Within ML-r²SCAN+rVV10, CsK2Se6 in I4/mcm is found to have an estimated E_gap of 0.1 eV. TlSi2(PO4)3 in R-3c was studied in ML-r2SCAN (remark: without LO-TO splitting), where its ω_max(Γ) equals 1291 1/cm. Within ML-r²SCAN with HSE06 band edges, WIr3 on top of β-Ga2O3(100) (remark: this method failed a lab check) is found to have a φBn of 0.7 eV. Within ML-r2SCAN, NiRh2Ge6 in Immm is found to have an E_form of -0.2 eV per atom. amorphous S0.48Se0.33Sb0.19 was studied in ML-r²SCAN+rVV10 (remark: a learned potential made the glass), where its elastic modulus equals 15 GPa. BiScO3/BaSnO3 on YAl0.5Sc0.5O3(001) was studied in an ML model of a dielectric-dependent hybrid + SOC (remark: this method failed a lab check), where its valence band offset of BiScO3 with respect to BaSnO3 equals 1.7 eV. Within ML-r²SCAN+rVV10, TiSiSnSbS8 in C2/m is found to have an estimated E_gap of 0.0 eV. Within ML-r²SCAN+rVV10, a two-layer YCBr slab (remark: this method failed a lab check) is found to have a work of adhesion of 0.23 J m⁻². Fluorine on the oxygen site in alumotantite (AlTaO4) was studied in ML-r²SCAN with HSE06 band edges (remark: further charges may be stable), where its transition level ε(+/0) measured from the VBM equals 4.5 eV. Within ML-HSE06 + SOC, the interface of AlAs with Sn0.09375Si0.90625 on Ge0.9Sn0.1(001) (remark: this method failed a lab check) is found to have a conduction band offset of Si0.90625Sn0.09375 with respect to AlAs of -0.5 eV. Within ML-r²SCAN on a learned potential's paths, O migration by the vacancy mechanism in SnO2 in Pca21 (charge: -2, path: the easiest) is found to have an activation barrier for hopping of 1.0 eV. Within ML-r²SCAN+rVV10, bilayer IrSO3 (remark: this method failed a lab check) is found to have a work of adhesion of 0.37 J m⁻². Within ML-r2SCAN, CaIr2O4 in Fd-3m is found to have a high-frequency dielectric constant ε∞ (r2SCAN) of 6.1. Within ML-r2SCAN, Ag4Mn3PdO6 in P-3m1 is found to have an estimated E_gap of 0.0 eV. monolayer GaSe on Ta2Se was studied in ML-r²SCAN+rVV10 with HSE06 band edges (remark: this method failed a lab check), where its φBn equals 0.5 eV. Within ML-r2SCAN, a single Zn ↔ Cd site swap in ZnCdC3O8 in R-3m (charge: 0) is found to have an energy cost of swapping two nearby atoms of 0.3 eV. A neutral La vacancy in LaAg3Ga2 in Cmmm (La-rich) was studied in ML-r2SCAN, where its formation energy E_f equals 3.5 eV. amorphous SiO2/HfO2 with a mixed-oxide dipole layer (75% Ti, 25% P) was studied in ML-r2SCAN (remark: a learned potential made the glass; this method failed a lab check; the HfO2 is largely crystalline), where its threshold voltage shift ΔVth equals -0.21 V. amorphous Zn56Se24W20 oxide was studied in ML-r²SCAN+rVV10 (remark: a learned potential made the glass), where its elastic modulus equals 53 GPa. The (01-11) surface of TiNb2 in P-3m1 was studied in ML-r²SCAN+rVV10, where its γ_surf equals 2.4 J m⁻². AlSbO4 in C2/m was studied in ML-r²SCAN, quasi-harmonic to first order, where its αV/3 at 300 K (r2SCAN) equals 4 10⁻⁶/K. Within ML-r²SCAN+rVV10, a single As ↔ N site swap in Cd2Sn2NAs3 in C2 (charge: 0) is found to have an energy cost of swapping two nearby atoms of 1.8 eV. Within ML-r2SCAN, FeW on amorphous Al2O3 (remark: a learned potential made the glass) is found to have a W_sep (unrelaxed) of 2.4 J m⁻². Within ML-HSE06 + SOC, the interface of In0.125Al0.5625Ga0.3125N with Al0.875In0.125N on Cd0.1875Zn0.8125O(0001) (remark: this method failed a lab check) is found to have a valence band offset of In0.125Al0.5625Ga0.3125N with respect to In0.125Al0.875N of 0.1 eV.